Estimates, from a fitted model

For each compound: ML-estimated band-gap energy [electronvolts]; ML-estimated modulus of rigidity [gigapascals]; ML-estimated atomic volume [Å³/atom]; ML-estimated bulk modulus [gigapascals]
K0.4Rb0.6PrS2O8 = 6.99 26.3 13.78 53
Sr2La0.1Eu0.9SbO6 = 3.17 61 14.34 132
Cr0.99Gd0.01Br3 = 1.60 12.1 26.1 18.0
Fe1 O2 P1 Ta1 (space group Pnma) = 0.83 84 12.46 165
Lu0.39Er0.61PO4 = 8.28 67 11.78 158
Ga2 I3 Li2 O14 V1 = 2.96 28.0 13.23 48.0
Ba2 Gd1 O7 Sr3 = 4.53 48.2 18.03 92
Zn0.75Mn0.25H2C4O4 = 2.92 13.6 11.37 28.5